Machine-learning estimates, not calculations

estimated DFT-HSE06 gives a Li–Ca defect pair (Li_Hf–Ca_Hf) in monoclinic hafnium oxide a complex binding energy (isolated defects minus complex) for (Ca_Hf–Li_Hf)[-] formed from Ca_Hf[0] + Li_Hf[-] of 1.34 eV.